Q: What does ML-r2SCAN give for Er2B2O5F2 (Pbam, no. 55)?
A: The m_h is 2.99 m_e.

Task: estimate the ML-r²SCAN+U result for GeTaScO6 (P21212, no. 18).
Answer: m_h 4.3 m_e

Task: estimate the ML-r²SCAN+U result for Cs2LiNiF6 (C2/m, no. 12).
Answer: m_h 12.1 m_e

Task: estimate the ML-r²SCAN+rVV10 result for Sn11H9FN2O5 (P-1, no. 2).
Answer: m_h 1.67 m_e

Q: What does ML-r2SCAN give for K4Li2Mg2InH13 (P-3c1)?
A: The m_h is 1.43 m_e.

Task: estimate the ML-r²SCAN+U result for NH4CuF3 (ammonium trifluorocuprate(II)) (Fdd2, no. 43).
Answer: m_h 6.1 m_e

Q: What does ML-r²SCAN+U+rVV10 give for K2InPuBr6 (P21/c, no. 14)?
A: The m_h is 4.0 m_e.

Task: estimate the ML-r²SCAN+rVV10 result for SiTeS (I212121, no. 24).
Answer: m_h 0.91 m_e